Output of a DFT surrogate for possibly hypothetical materials (not first-principles results).

SrAlBS<sub>4</sub> (I-4, tetragonal)
functional: ML-hybrid DFT (HSE06)
electronic dielectric constant: 4.4

Ca<sub>2</sub>AlAsO<sub>6</sub> (P2<sub>1</sub>/c, monoclinic)
functional: ML-r2SCAN and HSE06
electronic dielectric constant: 3.5